A fitted model's guesses for materials that may not exist:

crystal, symmetry, system, theory, specific surface energy [J/m2]
monoclinic Pd11Mn3, "C2/m, No. 12", (100)-oriented surface, ML-DFT (r2SCAN), 1.73
monoclinic NbTe3, "P21/m, No. 11", (001)-oriented surface, ML-r²SCAN+D4, 0.19
AlRu3, P-6m2, (10-12) surface, ML-DFT (LDA), 2.78
orthorhombic FeCuO3, "Pnma, No. 62", (112)-oriented surface, ML-r²SCAN+U+rVV10, 1.42
hexagonal W2V3Si3C, "P63/mcm, No. 193", (0001)-oriented surface, ML-r²SCAN+rVV10, 2.75
Sc3In2, R-3m, (11-20) surface, ML-DFT (r2SCAN), 1.13
MnY2Se2S2, Cm, (40-1) surface, ML-DFT (r2SCAN), 0.56
triclinic Zn5BeTe4Se2, "P-1, No. 2", (221)-oriented surface, ML-r²SCAN+rVV10, 0.43
Nb5BeSi2, I4/mcm, (301) surface, ML-DFT (r2SCAN), 2.70
hexagonal Ni3Zn2O8, "P63mc, No. 186", (20-21)-oriented surface, ML-DFT (r2SCAN), 1.47
monoclinic FeMg3Tm3SrSi6, "C2/m, No. 12", (42-1)-oriented surface, ML-DFT (r2SCAN), 1.13
rhombohedral PtZn3O6, "R-3, No. 148", (3-1-21)-oriented surface, ML-DFT (r2SCAN), 1.01